Machine-learning estimates, not calculations

formula  method  remark  ideal work of separation [J m-2]
body-centered cubic Li(100)/cubic ScAl3(110)  ML-predicted r²SCAN+rVV10  -  1.67
hexagonal BN(0001)/tetragonal ScVO4(101)  ML-predicted r²SCAN+rVV10  -  0.37
film of Ru(0001) on V2O5(001)  ML-predicted r²SCAN+rVV10  this method failed a lab check: a work of adhesion's change between two substrates  1.19
B1 KF(100)/cubic La2Hf2O7(110)  ML-predicted r²SCAN+rVV10  -  0.66
ε-GaSe(0001)/rhombohedral KLaO2(0001)  ML-predicted r²SCAN+rVV10  -  0.2
rhombohedral CuAlO2(01-12)/cubic C(100)  ML-predicted r²SCAN+rVV10  -  2.58
tetragonal AlInAs2(112) [zincblende (110)]/cubic BaSnO3(110)  ML-predicted r²SCAN+rVV10  -  1.63
CrB-type TaB(010)/cubic Rb2S(110)  ML-predicted r²SCAN+rVV10  this method failed a lab check: work of separation  1.02
trigonal ZrTe2(0001)/cubic BeS(111)B  ML-predicted r²SCAN+rVV10  this method failed a lab check: work of separation  0.41
orthorhombic NiGe(101)/orthorhombic AlInN2(010) [wurtzite (10-10)]  ML-predicted r²SCAN+rVV10  this method failed a lab check: work of separation  2.08
cubic ZrB12(110)/tetragonal GeO2(100)  ML-predicted r²SCAN+rVV10  this method failed a lab check: work of separation  2.67
hexagonal Ru(10-10)/cubic HgF2(100)  ML-predicted r²SCAN+rVV10  this method failed a lab check: work of separation  2.52
face-centered cubic Pt(100)/hexagonal K3As(0001)  ML-predicted r²SCAN+rVV10  this method failed a lab check: work of separation  1.26
orthorhombic Pt2Ge3(001)/trigonal La2O2Se(0001)  ML-predicted r²SCAN+rVV10  this method failed a lab check: work of separation  1.12
cubic AcH2(110)/cubic TiRu(100)  ML-predicted r²SCAN+rVV10  -  2.55
Sr(001) on LiTaO3(11−20) (lithium niobate structure)  ML-predicted r²SCAN+rVV10  this method failed a lab check: a work of adhesion's change between two substrates  1.31
cubic TiRu(111)/rhombohedral KDyS2(10-11)  ML-predicted r²SCAN+rVV10  this method failed a lab check: work of separation  1.56
tetragonal FeNi(001)/hexagonal ScB2(11-20)  ML-predicted r²SCAN+rVV10  -  4.22
orthorhombic ScGe2(010)/cubic ScS(100)  ML-predicted r²SCAN+rVV10  -  2.21
Pm-3m LaCd(110) on P-3m1 ZrS2(0001)  ML-predicted r²SCAN+rVV10  this method failed a lab check: work of separation  1.66
hexagonal Hf5Al3N(10-10)/cubic Mo3Ge(110)  ML-predicted r²SCAN+rVV10  -  4.34
I41/amd Sn(100) on I4/m Ti4O5(101)  ML-predicted r²SCAN+rVV10  -  2.28
tetragonal Ti4O5(100)/tetragonal TaRu(110)  ML-predicted r²SCAN+rVV10  -  3.78
film of Sr(111) on VB(111)  ML-predicted r²SCAN+rVV10  this method has passed no lab check, and failed one on pairs that react  2.06
cubic Ca(100)/rhombohedral La4Ti3O12(10-14)  ML-predicted r²SCAN+rVV10  this method failed a lab check: work of separation  1.38
Fm-3m PbF2(111) on P63/mmc MoTe2(0001)  ML-predicted r²SCAN+rVV10  -  0.27
tetragonal MoO2(100)/rhombohedral perovskite LaCuO3(01-12)  ML-predicted r²SCAN+rVV10  -  1.24
high-temperature hexagonal BaAl2O4(0001)/hexagonal AlN(10-10)  ML-predicted r²SCAN+rVV10  -  2.85
B32 LiGa(111)/antifluorite Na2O(111)  ML-predicted r²SCAN+rVV10  this method failed a lab check: work of separation  0.86
cubic GaP(110)/P-AuBr(001)  ML-predicted r²SCAN+rVV10  -  0.18
orthorhombic YF3(010)/cubic SrN2O6(110)  ML-predicted r²SCAN+rVV10  -  0.44
R-3m PdCoO2(0001) on I-42d AgGaS2(101)  ML-predicted r²SCAN+rVV10  this method failed a lab check: work of separation  2.54